K<sub>2</sub>PdO<sub>2</sub> [Immm, no. 71], O vacancy defect
functional: ML-HSE
remark: further charges may be stable
transition level ε(+/0) measured from the VBM: 0.72 eV

Li<sub>3</sub>LaNdB<sub>3</sub>O<sub>9</sub> [P2<sub>1</sub>, no. 4]
functional: ML-HSE
remark: 4f levels left out
estimated E<sub>gap</sub>: 6.58 eV

LaSc<sub>0.25</sub>Al<sub>0.75</sub>O<sub>3</sub>/LaAlO<sub>3</sub> (substrate: BaTiO<sub>3</sub>(001))
functional: an ML model of a dielectric-dependent hybrid with spin–orbit coupling
remark: this method failed a lab check
conduction band offset E<sub>c</sub>(LaAlO<sub>3</sub>) − E<sub>c</sub>(LaAl<sub>0.75</sub>Sc<sub>0.25</sub>O<sub>3</sub>): -0.56 eV

HfAl<sub>3</sub> on BeTe (001)
functional: ML-r²SCAN
interface energy E<sub>int</sub>: 1.00 J/m²

amorphous Nb<sub>0.34</sub>Te<sub>0.32</sub>Se<sub>0.34</sub>
functional: ML-r²SCAN+rVV10
remark: a learned potential made the glass
energy of formation ΔE<sub>f</sub>: -0.51 eV/atom

Cs<sub>2</sub>Bi<sub>2</sub>PaS<sub>6</sub> [C2/m, no. 12]
functional: ML-r²SCAN+rVV10
formation energy: -1.24 eV/atom

C<sub>10</sub>H<sub>10</sub>CuN<sub>6</sub>O<sub>6</sub> [P-1, no. 2]
functional: ML-DD-r²SCANH with spin-orbit coupling
estimated E<sub>gap</sub>: 4.97 eV

scheelite-type PbWO<sub>4</sub> (001)–Al (111) interface
functional: ML-r²SCAN+rVV10 with HSE06 band edges
Schottky barrier to the conduction band: 0.95 eV